Surrogate-model predictions:

| Compound | Space group | System | Theory | Remark | Result |
|---|---|---|---|---|---|
| ScHfZnGa3Al10 | Cm | - | ML-DFT (r2SCAN) | - | plasma frequency 5.2 eV |
| Tl2ThTe3 | #12 | antisite tellurium on the thallium sublattice (TeTl) | ML-DD-RSH-CAM | further charges may be stable | transition level above valence band (0/-1) 0.4 eV |
| Cd3Ru2Ga2 | #166 | - | ML-DFT (r2SCAN) | - | bulk modulus 105 GPa |
| RbNi3In4 | R-3m | Rb migration by the interstitial mechanism, path: the easiest | ML-r2SCAN on a learned potential's paths | - | migration barrier 0.4 eV |
| CaDy2Ta2O9 (631) | #139 | - | ML-DFT (r2SCAN) | 4f levels left out | ionization energy 6.5 eV |
| RhCo7 | P-6m2 | - | ML-DFT (r2SCAN) | - | plasma frequency 5.9 eV |
| SrHgGa | #44 | - | ML-DFT (r2SCAN) | - | estimated band gap 0.0 eV |
| NbRhGe (100) | #216 | - | ML-RPBE | - | adsorption energy of N by RPBE -1.1 eV |
| RhSi on Ge(110) | - | - | ML-r2SCAN with HSE06 band edges | this method failed a lab check | electron barrier 0.6 eV |
| melt-quenched amorphous MgO–SiO2–Al2O3 (72 mol% MgO, 20.4 mol% SiO2, 7.5 mol% Al2O3) | - | - | ML-r2SCAN with HSE06's shift | a learned potential made the glass; this method failed a lab check | estimated Tauc gap 5.0 eV |
| melt-quenched amorphous H49Si51 (2.067 g/cc) | - | - | ML-r2SCAN+rVV10 | a learned potential made the glass | Young's modulus 73 GPa |
| Sr2ScRuO6 (011) | #38 | - | ML-DFT (r2SCAN) | - | ionization energy 3.8 eV |
| WN/AlN(0001) metal-semiconductor junction | - | - | ML-DFT (r2SCAN) | - | interface energy -0.1 J/m² |
| ZnAlSiAs3 | Cc | neutral Si vacancy, Si-rich | ML-DFT (r2SCAN) | - | formation energy 2.7 eV |
| melt-quenched amorphous Al2O3–GeO2–Sc2O3 (61.7 mol% Al2O3, 26.1 mol% GeO2, 12.2 mol% Sc2O3) | - | - | an ML model of a learned potential | - | density 3.2 g/cm³ |
| ErAu on InGaP2(110) | - | - | ML-DFT (r2SCAN) | - | interface energy -0.5 J/m² |